Within ML-r2SCAN with HSE06 band edges, the ScGa/c-BN (110) interface (remark: this method failed a lab check) is found to have an n-type barrier height of 3.01 eV.
Within ML-r2SCAN with HSE06 band edges, the VPd₂/InAlP₂ (110) interface (remark: this method failed a lab check) is found to have an n-type barrier height of 1.10 eV.
Within ML-r2SCAN with HSE06 band edges, the diyttrium carbide/silicon (110) interface (remark: this method failed a lab check) is found to have an n-type barrier height of 0.40 eV.
Within ML-r2SCAN with HSE06 band edges, the RhBi/silicon (111) interface, with segregated Au (remark: this method failed a lab check) is found to have an n-type barrier height of 0.62 eV.
the titanium diboride/gallium nitride (0001) interface was studied in ML-r2SCAN with HSE06 band edges (remark: this method failed a lab check), where its n-type barrier height equals 1.43 eV.
Within ML-r2SCAN with HSE06 band edges, the NbAu₂/gallium arsenide (001) interface (remark: this method failed a lab check) is found to have an n-type barrier height of 0.67 eV.
Within ML-r2SCAN with HSE06 band edges, Ta3Sb on F-terminated diamond(110) (remark: this method failed a lab check) is found to have an n-type barrier height of 0.82 eV.
Nb3Au on GaN(000-1) was studied in ML-r2SCAN with HSE06 band edges (remark: this method failed a lab check), where its n-type barrier height equals 0.91 eV.
Within ML-r2SCAN with HSE06 band edges, the CaAg/aluminum nitride (0001) interface (remark: this method failed a lab check) is found to have an n-type barrier height of 2.25 eV.
Within ML-r2SCAN with HSE06 band edges, the niobium monoboride/gallium arsenide (110) interface (remark: this method failed a lab check) is found to have an n-type barrier height of 0.54 eV.
Within ML-r2SCAN with HSE06 band edges, the NbNi₃/diamond (111) interface (remark: this method failed a lab check) is found to have an n-type barrier height of 4.29 eV.
the V₃Sb/germanium (111) interface was studied in ML-r2SCAN with HSE06 band edges (remark: this method failed a lab check), where its n-type barrier height equals 0.56 eV.
Within ML-r2SCAN with HSE06 band edges, the Rh₃Se₈/4H-SiC (000-1) interface (remark: this method failed a lab check) is found to have an n-type barrier height of 1.80 eV.
the pentatungsten trisilicide/silicon (001) interface, with segregated Te was studied in ML-r2SCAN with HSE06 band edges (remark: this method failed a lab check), where its n-type barrier height equals 0.46 eV.
Within ML-r2SCAN with HSE06 band edges, MoN on GaN(10-10) (remark: this method failed a lab check) is found to have an n-type barrier height of 0.97 eV.
the ZrRu₂/InAlAs₂ (001) interface was studied in ML-r2SCAN with HSE06 band edges (remark: this method failed a lab check), where its n-type barrier height equals 0.49 eV.